ML estimates for real and hypothetical materials (not first-principles results)

At the ML-DFT-r2SCAN level, Be2W3O8 in P6_3mc shows an index of refraction (n) of 2.43.
At the ML-DFT-r2SCAN level, Sc2VTe4 in C2/m shows a mean acoustic wave velocity of 2.61 km/s.
At the ML-DFT-r2SCAN level, CaZn in Pm-3m shows a Poisson's ratio ν of 0.228.
At the ML-DFT-r2SCAN level, Al4RhIrGe2 in P-6m2 shows an interband contribution to ε2 at 0.5 eV of 22.9.